Within ML-r2SCAN with HSE06 band edges, Al at the Si position (Al_Si) in SrCaSi (Pnma) (remark: further charges may be stable) is found to have a (-/0) charge transition level above the VBM of 0.54 eV.
Within ML-DFT (r2SCAN), amorphous hafnium tin aluminum oxide (Hf0.55Sn0.32Al0.13O1.935) (remark: a learned potential made the glass) is found to have an ε_s of 16.1.
Within ML-DFT (r2SCAN), La3Ga2Sn2Ge2Rh2 (Immm) is found to have a shear modulus of elasticity of 46.2 GPa.
Within ML-DFT (r2SCAN), Cu2InAlTe4(110) (I-42m) (from the bulk band edges) is found to have an E_vac − E_VBM of 4.88 eV.
Within ML-DFT (r2SCAN), Zn5Al3(151) (Cmmm) is found to have a work function φ of 4.23 eV.
Within ML-r2SCAN+rVV10, platinum ditelluride monolayer on a Pt3Sn(111) electrode is found to have an ideal work of separation (unrelaxed) of 1.41 J m-2.
Within ML-r2SCAN with hybrid band edges, amorphous B0.6Ti0.4O1.7 on monolayer WSe2 (remark: a learned potential made the glass; this method failed a lab check) is found to have an electron barrier height of 0.27 eV.
the Al3Tc/a-HfSiO4 interface was studied in ML-DFT (r2SCAN) (remark: a learned potential made the glass), where its work of separation W_sep without relaxation equals 1.17 J m-2.